Surrogate-model predictions

ML-r2SCAN+rVV10 predicts that Fmmm Rb2P3(111) on R3c Ag3AsS3(11-20) has an interfacial work of separation of 0.81 J/m². ML-r2SCAN+rVV10 predicts that Cmcm YSi(010) on P4/mbm Nb3B2(111) has an interfacial work of separation of 3.07 J/m². ML-r2SCAN+rVV10 gives a Cmcm Fe$_3$Al$_2$Si$_4$ (010)/I-42d AgInS$_2$ (101) stack (remark: this method failed a lab check: work of separation) an interfacial work of separation of 1.86 J/m². ML-r2SCAN+rVV10 predicts that the Zr (0001)–anatase-type TiO$_2$ (101) interface (remark: this method failed a lab check: a work of adhesion's change between two substrates) has an interfacial work of separation of 2.72 J/m². ML-r2SCAN+rVV10 predicts that a P-3m1 PdTe$_2$ (0001)/P4$_1$2$_1$2 SiO$_2$ (001) stack (remark: this method failed a lab check: work of separation) has an interfacial work of separation of 0.75 J/m². ML-r2SCAN+rVV10 gives a P4/mmm FePt (001)/R-3c PrAlO$_3$ (01-12) stack (remark: this method failed a lab check: work of separation) an interfacial work of separation of 2.11 J/m². ML-r2SCAN+rVV10 gives a Pm-3m YPt$_3$ (111)/P-31c Ti$_3$O (0001) stack an interfacial work of separation of 5.14 J/m². ML-r2SCAN+rVV10 predicts that a Fm-3m LaBi (100)/Ibam Ba$_2$ZnAs$_2$ (010) stack (remark: this method failed a lab check: work of separation) has an interfacial work of separation of 0.87 J/m². ML-r2SCAN+rVV10 predicts that Pm-3m ScPt3(111) on Fm-3m Li2O(111) (remark: this method failed a lab check: work of separation) has an interfacial work of separation of 1.25 J/m². ML-r2SCAN+rVV10 predicts that R-3m SrZrN2(10-14) on P-421m AgYTe2(100) has an interfacial work of separation of 0.51 J/m². ML-r2SCAN+rVV10 predicts that Fd-3m YPt2(110) on F-43m CdSe(110) (remark: this method failed a lab check: work of separation) has an interfacial work of separation of 1.54 J/m². ML-r2SCAN+rVV10 gives a Fm-3m YN (100)/Pm-3m RbCaF$_3$ (110) stack an interfacial work of separation of 0.54 J/m². ML-r2SCAN+rVV10 predicts that a P4/mmm TaRu (101)/P-4m2 CdZnTe$_2$ (112) [zincblende (110)] stack (remark: this method failed a lab check: work of separation) has an interfacial work of separation of 1.89 J/m². ML-r2SCAN+rVV10 predicts that the La (111)–YTaO$_4$ (−111) interface (remark: this method failed a lab check: a work of adhesion's change between two substrates) has an interfacial work of separation of 1.38 J/m². ML-r2SCAN+rVV10 predicts that Pnnm Zr2Se(010) on Im-3m V(111) has an interfacial work of separation of 3.54 J/m². ML-r2SCAN+rVV10 predicts that a Cmce Ba$_2$PdF$_6$ (100)/C2/c BiVO$_4$ (11-1) stack has an interfacial work of separation of 0.66 J/m². ML-r2SCAN+rVV10 gives P-6m2 ZrTe(10-10) on P4/nmm Bi2OS2(001) (remark: this method failed a lab check: work of separation) an interfacial work of separation of 0.37 J/m². ML-r2SCAN+rVV10 gives a Pm-3m AuZn (110)/P6$_3$/mmc Mo$_2$GaC (0001) stack an interfacial work of separation of 3.77 J/m². ML-r2SCAN+rVV10 predicts that Fm-3m Al(110) on I41/a CaWO4(101) (remark: this method failed a lab check: work of separation) has an interfacial work of separation of 0.64 J/m². ML-r2SCAN+rVV10 gives the Sb (0001)–HfC (001) interface (remark: this method has passed no lab check, and failed one on pairs that react) an interfacial work of separation of 0.79 J/m². ML-r2SCAN+rVV10 predicts that P-3m1 Ag2F(01-11) on Pnma NiSi(111) has an interfacial work of separation of 2.11 J/m². ML-r2SCAN+rVV10 gives a P6/mmm NdGa$_2$ (10-12)/Fm-3m ScS (100) stack an interfacial work of separation of 1.21 J/m². ML-r2SCAN+rVV10 gives the Ce (111)–CaMoO$_4$ (112) interface (remark: this method failed a lab check: a work of adhesion's change between two substrates) an interfacial work of separation of 2.05 J/m². ML-r2SCAN+rVV10 gives the Ta (110)–TaSi$_2$ (11−21) interface (remark: this method has passed no lab check, and failed one on pairs that react) an interfacial work of separation of 4.47 J/m². ML-r2SCAN+rVV10 gives a Cmcm TiSi$_2$ (010)/Cmc2$_1$ Ge$_2$ON$_2$ (110) stack (remark: this method failed a lab check: work of separation) an interfacial work of separation of 2.34 J/m². ML-r2SCAN+rVV10 predicts that a P-62m Pt$_2$Ge (10-10)/Fm-3m DyH$_2$ (110) stack has an interfacial work of separation of 2.71 J/m². ML-r2SCAN+rVV10 gives Fm-3m AcH2(111) on C2/m NbTe2(20-1) an interfacial work of separation of 1.2 J/m². ML-r2SCAN+rVV10 predicts that Fm-3m Cu(110) on Fd-3m Bi2Ru2O7(100) has an interfacial work of separation of 1.99 J/m². ML-r2SCAN+rVV10 gives CuZn(110) on Y2Si2O7(111) (thortveitite structure) (remark: this method failed a lab check: a work of adhesion's change between two substrates) an interfacial work of separation of 0.76 J/m². ML-r2SCAN+rVV10 predicts that a P-4m2 InGaAs$_2$ (001) [zincblende (100)]/C2/m Ga$_2$O$_3$ (100) stack has an interfacial work of separation of 0.63 J/m². ML-r2SCAN+rVV10 gives P-6m2 WN(10-10) on I-4 ZnIn2Te4(001) (remark: this method failed a lab check: work of separation) an interfacial work of separation of 0.42 J/m². ML-r2SCAN+rVV10 gives AgMg(110) on PbWO4(101) (scheelite structure) (remark: this method failed a lab check: a work of adhesion's change between two substrates) an interfacial work of separation of 0.81 J/m².